Every entry in this file is a machine-learned estimate of what the listed functional would return, not a calculated or measured result. Some random noise has been added.

Modelling the nearest-neighbour pair of Sb at a site normally held by Zn and the C interstitial in zinc-blende ZnSe (remark: all defects neutral) with estimated HSE06, one finds that the defect-defect binding energy is 2.1 eV.
With the estimated HSE06 functional, the defect-defect binding energy for the H-on-O substitution immediately neighbouring Pd at a site normally held by Zr in monoclinic ZrO2 (remark: all defects neutral) works out to 1.2 eV.
For reference, the estimated HSE06 binding energy (drop in energy from two distant neutral defects to one neutral pair) for N substituting for O in the first coordination shell of the Ru_Al substitutional defect in θ-Al2O3 is about 1.7 eV.
For the 1NN complex of the Cu_Si substitutional defect with the N interstitial in SiGe, ordered as zinc blende (the real alloy is random), estimated HSE06 gives the neutral-state binding energy as 1.00 eV.
Method: estimated r2SCAN+rVV10; property: relaxed adhesion energy (work per area to split the interface, minimized over which surface keeps the impurity); structure: the interface between Bi(0001) and Sc-ended ScB2(0001) (aluminium diboride structure) containing Cr impurities at 6.3e14 cm⁻² (remark: this method has passed no lab check, and failed one on pairs that react); value: 2.1 J/m².
As for the Zn interstitial and Ti substituting for Al side by side in Al2O3 (R-3c), the neutral-pair binding energy (positive when the pair is more stable than its separate neutral parts) with estimated HSE06 comes out at 0.30 eV.
Density functional theory with estimated r2SCAN puts the interface segregation energy (referenced to the dopant inside the semiconductor, negative if the best interface site attracts it) for Mg on a host lattice site at the interface of Si(111) with an overlayer of CoSi2 (remark: an idealized interface) at -2.5 eV.
Within the estimated HSE06 approximation, the pair binding energy (energy of the isolated neutral defects minus that of the neutral pair) for a pair of adjacent defects in bulk 2H-WS2 comprising an extra C atom between lattice sites and Bi on the W sublattice takes the value 0.74 eV.
System: an extra Pd atom between lattice sites and the O_i defect in adjacent positions in the germanium lattice; functional: estimated HSE06; pair dissociation energy (energy needed to split the neutral pair into isolated neutral defects): 1.06 eV.
Here the defect-defect binding energy for a pair of adjacent defects in rock-salt MgO comprising Li substituting for Mg and a single Fe interstitial (remark: all defects neutral) is given by estimated HSE06 as 6.5 eV.
